Estimates from a network trained on simulations for materials that may not exist (not simulated directly):

crystal & space group & system & functional & remark & result \\
\hline
SiGe with an amorphous Y$_{0.8}$Si$_{0.2}$O$_{1.6}$ overlayer & - & - & ML-r²SCAN with hybrid band edges & a learned potential made the glass; this method failed a lab check & conduction-band offset ΔE$_{c}$ (Y$_{0.8}$Si$_{0.2}$O$_{1.6}$ relative to SiGe) 2.32 eV \\
Ir4GeSbP2 & Pm & (001) surface & ML-RPBE & - & ΔE_H (RPBE) -0.38 eV \\
amorphous Ge9Se66Sn25 & - & - & ML-r²SCAN+rVV10 & a learned potential made the glass & density ρ 4.86 g/cm^3 \\
(001) In10 N14 Sc2 W1 surface & No. 119 & - & ML-r²SCAN+rVV10 & - & ionization potential 4.96 eV \\
bcc Ta (100) on C49 ZrSi$_{2}$ (021) & - & - & ML-r²SCAN+rVV10 & this method failed a lab check & work of interfacial separation 4.14 J/m^2 \\
Pt2 Sn1 W1 & No. 139 & - & ML-DFT (r2SCAN) & - & average linear thermal expansivity at room temperature 10.1 ppm/K \\
HgGa4P4Se & R3m & Mg on Ga's site & ML-hybrid DFT (HSE06) & further charges may be stable & acceptor ionization energy (0/−) 0.02 eV \\
Ge1 Se1 Si2 Y4 & No. 10 & - & ML-r²SCAN+rVV10 & - & estimated band gap 0.00 eV \\
LaTiIr & P4/nmm & Ir and Ti on each other's sites, charge: 0 & ML-DFT (r2SCAN) & - & total energy change on exchanging the positions of two nearby atoms 2.35 eV \\
ordered Mg$_{0.5}$Hg$_{0.5}$S & No. 8 & - & ML-DFT (r2SCAN) & - & shear modulus of elasticity 17.3 GPa \\
(110) In1 La3 Zn2 surface & No. 123 & - & ML-DFT (r2SCAN) & - & surface energy γ 0.86 J/m^2 \\
Ti$_{0.49}$Si$_{0.36}$Ta$_{0.15}$O$_{2.075}$ glass & - & - & ML-r²SCAN with HSE06's shift & a learned potential made the glass; this method failed a lab check & estimated band gap energy by the Tauc method 4.40 eV \\